Surrogate-model predictions

crystal; functional; remark; work of separation [J/m²]
Pnma Ni2Ge(100) on P-421c Pd4S(001); estimated r2SCAN+rVV10; -; 3.64
TiGa3(001)/Sr2NBr(10-11); estimated r2SCAN+rVV10; this method failed a lab check: work of separation; 0.7
TiSi(110)/ScPt3(100); estimated r2SCAN+rVV10; -; 3.94
AlF3(01-12)/K2PtCl6(100); estimated r2SCAN+rVV10; -; 0.2
NaBr(100)/PbCl2(100); estimated r2SCAN+rVV10; -; 0.19
P-4m2 AlInAs2(100) [zincblende (110)] on I4/mcm SrS2(001); estimated r2SCAN+rVV10; -; 1.44
PaIr3(111)/Cu(111); estimated r2SCAN+rVV10; -; 3.62
I41/amd YSi2(101) on Fddd RuAl2(101); estimated r2SCAN+rVV10; this method failed a lab check: work of separation; 2.46
N-terminated Ta2N(−12−11) (ε-Fe2N structure)/Ce(001) interface; estimated r2SCAN+rVV10; this method has passed no lab check, and failed one on pairs that react; 2.98
BiOCl(001)/AlGaN2(100) [wurtzite (11-20)]; estimated r2SCAN+rVV10; -; 0.38
LaPt2(110)/NbTe4(110); estimated r2SCAN+rVV10; -; 1.82
Ag(111)/Ta2Si(112); estimated r2SCAN+rVV10; -; 2.65